Estimates from a network trained on simulations for possibly hypothetical materials

## LaScSiAs in Cmme, neutral missing Sc atom (VSc), in the scandium-rich limit
ML-r2SCAN results
defect formation enthalpy ΔH_f: 3.1 eV

## a-As0.43Te0.09Se0.37S0.11
ML-r²SCAN+D3 results
remark: a learned potential made the glass
predicted electronic gap not counting tail states: 1.6 eV

## Sr2Mg3NiAs6O21 in P21
ML-r²SCAN+U, averaged at 300 K results
average hole effective mass: 18 mₑ

## 3C-SiC (110) covered by VIr3
ML-r²SCAN with HSE06 band edges results
remark: this method failed a lab check
n-type SBH: 0.8 eV